amorphous Zr24S76; ML-r²SCAN (remark: a learned potential made the glass); static dielectric constant 13.5
amorphous Se-Si-Te (34 at.% Si and 30 at.% Te, balance Se); ML-r²SCAN (remark: a learned potential made the glass); static dielectric constant 7.6
amorphous Nb85La10Si5 oxide; ML-r²SCAN (remark: a learned potential made the glass); static dielectric constant 22.2
amorphous indium sodium bismuth hafnium oxide (Na/(In+Na+Bi+Hf) = 0.2, Bi/(In+Na+Bi+Hf) = 0.19, Hf/(In+Na+Bi+Hf) = 0.04); ML-r²SCAN (remark: a learned potential made the glass); static dielectric constant 17.1